Predictions of a model fitted to DFT for materials that may not exist (not calculations):

At the ML-r2SCAN meta-GGA level, ZrCuAl2 [P4/mmm] shows a shear modulus μ of 78 GPa.
At the ML-r2SCAN meta-GGA level, Ti4Pt2Mg5 [P2/m] shows an estimated band gap Eg of 0.00 eV.